# A fitted model's guesses for materials that may not exist (not calculations)

an ML model of a dielectric-dependent hybrid + SOC gives LaScO3/PbSnO3 on LaScO3(001) (remark: this method failed a lab check) a hole barrier from the first layer into the second of -0.59 eV. an ML model of a dielectric-dependent hybrid + SOC predicts that β-(AlxGa1−x)2O3 (x = 0.75)/β-Al0.5In0.25Ga1.25O3, pseudomorphic on β-Al0.25In0.25Ga1.5O3(010) (remark: this method failed a lab check) has a hole barrier from the first layer into the second of -0.22 eV. an ML model of a dielectric-dependent hybrid + SOC predicts that SrxPb1−xSnO3 (x = 0.5)/LaxBi1−xScO3 (x = 0.5), pseudomorphic on SrTiO3(001) (remark: this method failed a lab check) has a hole barrier from the first layer into the second of -0.28 eV. an ML model of a dielectric-dependent hybrid + SOC gives PbSnO3/K0.5Na0.5NbO3 on PrScO3(001) (remark: this method failed a lab check) a hole barrier from the first layer into the second of 0.34 eV. an ML model of a dielectric-dependent hybrid + SOC predicts that Ba0.5Pb0.5Hf0.25Ti0.75O3/AgNbO3, pseudomorphic on BiSc0.75In0.25O3(001) (remark: this method failed a lab check) has a hole barrier from the first layer into the second of -0.19 eV. an ML model of a dielectric-dependent hybrid + SOC predicts that NaSbO3/SrHfxSn1−xO3 (x = 0.5), pseudomorphic on KTaO3(001) (remark: this method failed a lab check) has a hole barrier from the first layer into the second of 0.00 eV. an ML model of a dielectric-dependent hybrid + SOC predicts that SrSnO3/AgTaO3, pseudomorphic on Ba0.5Pb0.5HfO3(001) (remark: this method failed a lab check) has a hole barrier from the first layer into the second of -1.00 eV. an ML model of a dielectric-dependent hybrid + SOC predicts that β-Al0.5In0.25Ga1.25O3/β-Al1.25In0.25Ga0.5O3, pseudomorphic on β-Al0.25In0.25Ga1.5O3(001) (remark: this method failed a lab check) has a hole barrier from the first layer into the second of 0.29 eV. an ML model of a dielectric-dependent hybrid + SOC gives KTaxNb1−xO3 (x = 0.75)/KNbO3, pseudomorphic on Y0.5Bi0.5Al0.25Sc0.75O3(001) (remark: this method failed a lab check) a hole barrier from the first layer into the second of -0.14 eV. an ML model of a dielectric-dependent hybrid + SOC gives CaSnO3/SrTiO3, pseudomorphic on NdScO3(001) (remark: this method failed a lab check) a hole barrier from the first layer into the second of -1.09 eV. an ML model of a dielectric-dependent hybrid + SOC gives LaAl0.75Sc0.25O3/LaAlO3 on BiLuO3(001) (remark: this method failed a lab check) a hole barrier from the first layer into the second of -0.07 eV. an ML model of a dielectric-dependent hybrid + SOC gives β-(InxGa1−x)2O3 (x = 0.125)/β-(AlxGa1−x)2O3 (x = 0.75), pseudomorphic on β-Al1.25Ga0.75O3(−201) (remark: this method failed a lab check) a hole barrier from the first layer into the second of 0.60 eV. an ML model of a dielectric-dependent hybrid + SOC gives LaScxIn1−xO3 (x = 0.75)/KTaO3, pseudomorphic on Sr0.5Pb0.5Hf0.75Ti0.25O3(001) (remark: this method failed a lab check) a hole barrier from the first layer into the second of -0.04 eV. an ML model of a dielectric-dependent hybrid + SOC gives LaSc0.5Lu0.5O3/Sr0.5Pb0.5TiO3 on K0.5Ag0.5SbO3(001) (remark: this method failed a lab check) a hole barrier from the first layer into the second of -0.65 eV. an ML model of a dielectric-dependent hybrid + SOC gives β-AlxIn1−xGaO3 (x = 0.5)/β-(AlxGa1−x)2O3 (x = 0.25), pseudomorphic on β-Al0.25In0.25Ga1.5O3(−201) (remark: this method failed a lab check) a hole barrier from the first layer into the second of 0.33 eV. an ML model of a dielectric-dependent hybrid + SOC gives β-Al0.25In0.5Ga1.25O3/β-(AlxGa1−x)2O3 (x = 0.625), pseudomorphic on β-Ga2O3(001) (remark: this method failed a lab check) a hole barrier from the first layer into the second of 0.39 eV.